These notes report only estimates from a machine-learned model of what the named methods would give, not calculations or measurements. Some random noise has been added.

In this work, the interfacial work of separation for baddeleyite-type ZrO2(001) coated with Co(0001), with a sheet density of 3.7e14 H atoms per cm² at the boundary (remark: this method failed a lab check: a work of adhesion's change between two substrates) at the estimated r2SCAN+rVV10 level is 1.4 J/m2.
The neutral complex binding energy obtained with estimated HSE06 for the nearest-neighbour pair of substitutional Be on the Ge site and the In_Ge substitutional defect in SiGe, ordered as zinc blende (the real alloy is random) is 0.41 eV.
For one Pt atom in an interstitial position at the Si(001) face beneath a layer of amorphous SiO1.22N0.52 (remark: an idealized interface; a learned potential made the glass), the interfacial segregation energy (energy at the preferred interface site, taking the semiconductor interior as zero) expected from estimated r2SCAN is -0.4 eV.
The estimated r2SCAN value of the segregation energy (dopant energy at the best interface site minus that inside the semiconductor) for the Zr interstitial at the SiGe(001) face beneath a layer of Y2Au (remark: an idealized interface) is -1.5 eV.
The value we adopt for the estimated r2SCAN bulk-to-interface segregation energy of LaB6 on Si(111) with the Te_Si substitutional defect at the interface (remark: an idealized interface) is -1.8 eV.
